Rough figures, taken from calculations and perturbed at random

When Cl at a C site paired with an extra, interstitial H atom in 4H-SiC is calculated with approximate HSE06, the charge-neutral pair binding energy is 2.84 eV. When Al on C's site next to P on C's site in diamond (C) is calculated with approximate HSE06, the binding energy (positive if they attract) (Al_C(-1) + P_C(+1) → Al_C–P_C(0)) is -0.98 eV. When a nearest-neighbor pair of a vacant hafnium site and fluorine on the oxygen site in polar orthorhombic HfO2 is calculated with approximate HSE06 (remark: F_O–v_Hf(-5) may not be converged; F_O–v_Hf can rearrange into a lower defect; v_Hf(-4) may not be converged; v_Hf can rearrange into a lower defect), the complex binding energy with E_F at the conduction band's bottom is 0.64 eV. We ran approximate HSE06 on a silicon atom occupying an yttrium site next to a hydrogen atom at an interstitial site in cubic Y2O3 (Ia-3) and found that its neutral-state association energy is 3.59 eV. We ran approximate HSE06 on As on the Si sublattice directly beside a single F interstitial in alpha-quartz SiO2 (P3221) (remark: F_i can rearrange into a lower defect) and found that its pair binding energy (As_Si(+1) + F_i(-1) → As_Si–F_i(0)) is 2.04 eV. When the V_O defect directly beside a single Al atom replacing Zr in Hf0.5Zr0.5O2 in hafnia's polar orthorhombic form, with Hf and Zr in alternate (001) planes is calculated with approximate HSE06, the energy released by the reaction Al_Zr(-1) + v_O(-2) → Al_Zr–v_O(-3) is -0.58 eV. When substitutional Be on the Al sublattice next to a Ga atom occupying an Al site in wurtzite AlN is calculated with approximate HSE06, the complex binding energy for total charge 0 is 0.05 eV. When the Nb_Zr-Si_Zr pair in monoclinic ZrO2 (P21/c) is calculated with approximate HSE06 (remark: some electrons of Nb_Zr–Si_Zr(-2) may be the host's own), the binding energy of the complex formed via Nb_Zr(-1) + Si_Zr(-1) → Nb_Zr–Si_Zr(-2) is 0.03 eV. When Si on Sb's site next to a vacancy of Ga in zinc-blende GaSb (F-43m) is calculated with approximate HSE06 (remark: Si_Sb–v_Ga can rearrange into a lower defect), the binding energy (Fermi level at the conduction band's bottom) is -1.15 eV. When a complex of a vacant Te site and Na at a site normally held by Cd at nearest-neighbour separation in zinc-blende CdTe is calculated with approximate HSE06, the complex binding energy, Na_Cd(-1) + v_Te(0) → Na_Cd–v_Te(-1) is 0.32 eV. When O on Se's site next to interstitial H in bulk 2H-WSe2 is calculated with approximate HSE06, the binding energy, neutral complex from neutral partners is 0.09 eV. We ran approximate HSE06 on one Hf atom in place of a host In atom directly beside an interstitial H atom in InGaZnO4 (P2/m) (an ordered alloy) and found that its binding energy with the Fermi level at the valence band's top is 0 eV. We ran approximate HSE06 on Cl substituting for Te paired with P at a Te site in ZnTe (F-43m) (remark: the host may rearrange around Cl_Te–P_Te(-2); the host may rearrange around Cl_Te(-1)) and found that its binding energy evaluated at the conduction band's bottom is 0.02 eV. When N substituting for Si paired with Sn in place of one Si atom in diamond cubic Si is calculated with approximate HSE06, the binding energy of the neutral pair is 0.24 eV. We ran approximate HSE06 on magnesium at a scandium site paired with a missing scandium atom in cubic Sc2O3 (Ia-3) (remark: Mg_Sc–v_Sc(-4) may not be converged) and found that its binding energy (positive if they attract) (Mg_Sc(-1) + v_Sc(-3) → Mg_Sc–v_Sc(-4)) is -0.9 eV. When a Si_N substitution paired with titanium substituting for silicon in β-Si3N4 is calculated with approximate HSE06 (remark: some electrons of Si_N–Ti_Si(-3) may be the host's own), the association energy for Si_N(-1) + Ti_Si(-2) → Si_N–Ti_Si(-3) is -0.48 eV. We ran approximate HSE06 on a La_Al substitution next to titanium at an aluminum site in α-Al2O3 and found that its binding energy (positive if they attract) (Fermi level at the conduction band's bottom) is 0.24 eV. When a nearest-neighbor pair of a Mg_In substitution and substitutional carbon on the oxygen sublattice in bixbyite In2O3 is calculated with approximate HSE06 (remark: C_O–Mg_In(+3) has rearranged away from the named sites; the host may rearrange around C_O(+4)), the pair binding energy (C_O(+4) + Mg_In(-1) → C_O–Mg_In(+3)) is 2.32 eV. When Mg on In's site next to P on In's site in zinc-blende InP is calculated with approximate HSE06, the binding energy (positive if they attract) (Mg_In(-1) + P_In(+2) → Mg_In–P_In(+1)) is 0.02 eV. We ran approximate HSE06 on the F_O-H_i complex in litharge-type SnO and found that its equilibrium binding energy at the conduction band's bottom is 0.9 eV. We ran approximate HSE06 on an interstitial Li atom and substitutional Zn on the Ga site side by side in monoclinic Ga2O3 and found that its pair binding energy for a Fermi level at mid-gap is 0.7 eV. When substitutional B on the Ge site in the first coordination shell of a vacancy on the Si sublattice in zinc-blende SiGe (an ordered alloy) is calculated with approximate HSE06, the binding energy (attraction positive) for B_Ge(-1) + v_Si(0) → B_Ge–v_Si(-1) is -0.19 eV. When O on N's site next to interstitial N in hexagonal GaN is calculated with approximate HSE06, the binding energy (positive if they attract) (O_N(+1) + N_i(-1) → O_N–N_i(0)) is 1.35 eV. When the Ga_As-Se_As complex in zinc-blende GaAs is calculated with approximate HSE06, the neutral complex dissociation energy is 1.55 eV.